Estimated by a model fitted to DFT

According to surrogate HSE06, a complex of substitutional aluminum on the zinc sublattice and a nitrogen interstitial in zinc-blende ZnSe [F-43m] has an equilibrium binding energy at the valence band's top of -0.18 eV.
According to estimated HSE06, the Mo_Hf-Ti_Hf complex in ferroelectric orthorhombic HfO2 has a binding energy (positive if they attract) (Mo_Hf(-4) + Ti_Hf(-2) → Mo_Hf–Ti_Hf(-6)) of -0.91 eV.
At the estimated HSE06 level, the nearest-neighbour configuration of Ga at a site normally held by C and the N_C substitutional defect in 4H-SiC shows a Fermi-level-dependent binding energy at mid-gap of 0.72 eV.
At the ML-HSE06 level, S on Si's site next to interstitial Na in silicon shows a binding energy of the pair in charge state +2 of -0.14 eV.
At the surrogate HSE06 level, a K interstitial beside an As_Si substitution in zinc-blende SiGe (an ordered alloy) shows a binding energy evaluated at the valence band's top of -0.3 eV.
According to surrogate HSE06, the K-on-La substitution next to the Li-on-La substitution in rhombohedral LaAlO3 [R-3c] has an equilibrium binding energy at the valence band's top of 0.97 eV.
At the ML-estimated HSE06 level, O on the Ga sublattice and Li on the Ga sublattice on neighbouring sites in β-Ga2O3 shows a fixed-charge binding energy (q = +1) of 1.66 eV.
According to ML-estimated HSE06, a complex of an extra, interstitial Cl atom and a H interstitial in alpha-GaN has an association energy for Cl_i(-1) + H_i(+1) → Cl_i–H_i(0) of 1.45 eV.
According to estimated HSE06, an interstitial Fe atom adjacent to one F atom in an interstitial position in rutile SnO2 has a binding energy evaluated at the valence band's top of 0.13 eV.
According to estimated HSE06, the N-on-O substitution as a nearest neighbour of one P atom in place of a host O atom in tetragonal SnO has a binding energy of the -1 complex of 0.27 eV.
At the surrogate HSE06 level, As occupying one Ga site paired with the Hf_In substitutional defect at nearest-neighbour distance in InGaZnO4 [P2/m] (an ordered alloy) shows a neutral-state association energy of 0.17 eV.
At the estimated HSE06 level, a sodium interstitial beside a nitrogen atom occupying an oxygen site in zincite (ZnO) shows a binding energy for E_F pinned at mid-gap of 0.54 eV.